Neural-network predictions for known or invented materials (not first-principles results):

## Li4O(O2) (space group C2/m)
ML-DFT-r2SCAN results
predicted V(∂Eg^dir/∂V): -1.91 eV

## triclinic BaMgYWO6 (space group No. 2)
ML-r2SCAN+U results
predicted V(∂Eg^dir/∂V): 0.67 eV

## triclinic Mg2AuO2Cl (space group No. 2)
ML-DFT-r2SCAN results
predicted V(∂Eg^dir/∂V): 0.25 eV

## triclinic C15H15Br2Fe2N3O3 (space group No. 2)
ML-r2SCAN+rVV10 results
predicted V(∂Eg^dir/∂V): 0.12 eV

## monoclinic CdV2O6 (cadmium metavanadate) (space group No. 12)
ML-DFT-r2SCAN results
predicted V(∂Eg^dir/∂V): 1.54 eV

## orthorhombic SrGa2Se2O2 (space group No. 66)
ML-r2SCAN+rVV10 results
predicted V(∂Eg^dir/∂V): -2.20 eV

## triclinic Nd4Ga2Ge5S17 (space group No. 2)
ML-DFT-r2SCAN results
remark: 4f levels left out
predicted V(∂Eg^dir/∂V): -0.04 eV

## trigonal CsBiTi2O8 (space group No. 164)
ML-r2SCAN+U results
predicted V(∂Eg^dir/∂V): -2.15 eV

## orthorhombic BaLaAl3O7 (space group No. 35)
ML-DFT-r2SCAN results
predicted V(∂Eg^dir/∂V): -3.93 eV

## cubic RhBTe (space group No. 198)
ML-DFT-r2SCAN results
predicted V(∂Eg^dir/∂V): -1.04 eV

## rhombohedral CoW3(VO4)6 (space group No. 146)
ML-r2SCAN+U results
predicted V(∂Eg^dir/∂V): 0.50 eV

## trigonal SnTaNbO6 (space group No. 163)
ML-DFT-r2SCAN results
predicted V(∂Eg^dir/∂V): 7.11 eV

## triclinic Sr4NbCoWO11 (space group No. 2)
ML-r2SCAN+U results
predicted V(∂Eg^dir/∂V): 0.51 eV

## tetragonal Sr3Hf2O5F4 (space group No. 139)
ML-DFT-r2SCAN results
predicted V(∂Eg^dir/∂V): -1.97 eV

## monoclinic Lu8Sn3Ge2O19 (space group No. 11)
ML-DFT-r2SCAN results
predicted V(∂Eg^dir/∂V): 3.55 eV

## triclinic AgSn4(VO4)6 (space group No. 2)
ML-DFT-r2SCAN results
predicted V(∂Eg^dir/∂V): -0.70 eV

## Ba4PrGaTe5O (space group Pmm2)
ML-r2SCAN+rVV10 results
remark: 4f levels left out
predicted V(∂Eg^dir/∂V): 1.86 eV

## orthorhombic EuS(AsO4)(OH) (space group No. 19)
ML-r2SCAN+U results
predicted V(∂Eg^dir/∂V): 0.82 eV

## BaNbF6 (space group R-3m)
ML-DFT-r2SCAN results
predicted V(∂Eg^dir/∂V): -0.11 eV

## monoclinic Sr2InRuO6 (space group No. 14)
ML-DFT-r2SCAN results
predicted V(∂Eg^dir/∂V): 0.06 eV

## triclinic CuZnTa4O12 (space group No. 1)
ML-DFT-r2SCAN results
predicted V(∂Eg^dir/∂V): 0.94 eV

## Li9Bi25Se6S36 (space group I41/amd)
ML-DFT-r2SCAN results
predicted V(∂Eg^dir/∂V): 0.97 eV

## monoclinic NaAgN2O6 (space group No. 4)
ML-DFT-r2SCAN results
predicted V(∂Eg^dir/∂V): 1.17 eV

## tetragonal Ca2Zn3As2O2 (space group No. 139)
ML-DFT-r2SCAN results
predicted V(∂Eg^dir/∂V): -1.33 eV